These calculated values have been blurred a little, so none is exact.

Q: What is the approximate DFT (r2SCAN) lowest energy found relative to the nearest-neighbour configuration for defects 4.36 Å apart in charge state 0 for arsenic substituting for silicon adjacent to scandium substituting for silicon in 4H-silicon carbide (P6_3mc, No. 186)? A: about -0.1 eV.
In the approximate r2SCAN+rVV10 with HSE06 band edges description of a bilayer with HfSeS on top of GeSe, the ΔEc (HfSeS relative to GeSe) is -1.20 eV.
For the EF − Ev at the interface for Pt3Ga in contact with AlGaN2(0001) (remark: this method failed its lab check), the approximate r2SCAN with HSE06 band edges value is about 1.74 eV.
For magnesium substituting for gallium adjacent to nitrogen substituting for phosphorus in GaP (gallium(III) phosphide), the pairing energy (Fermi energy at mid-gap, > 0 is attractive) expected from approximate hybrid DFT (HSE06) is about 0.7 eV.
The approximate DFT (r2SCAN) functional places the bulk-to-interface segregation energy ΔE_seg (Si0.5Ge0.5 bulk reference) for Si0.5Ge0.5 on (110) Si with Sb substitution for either Ge or Si at the interface (1.19×10¹⁴ per cm²) (remark: the alloy is an ordered stand-in) at -0.09 eV.
Note on C migration by the interstitial mechanism in Al2O3 (C2/m, θ-phase, charge -2): upper limit on E_mig for 3D diffusion with approximate DFT (r2SCAN) is about 3.7 eV.
This section concerns barium substituting for hafnium adjacent to titanium substituting for hafnium in monoclinic hafnium dioxide (P2_1/c, No. 14), whose metastable E_CBM - E(-2/-1) in approximate hybrid DFT (HSE06) is 4.51 eV.
System: N on O's site next to Zr on Sc's site in cubic Sc2O3 (Ia-3); functional: approximate hybrid DFT (HSE06); metastable E_CBM - E(+3/+4): 5.36 eV.
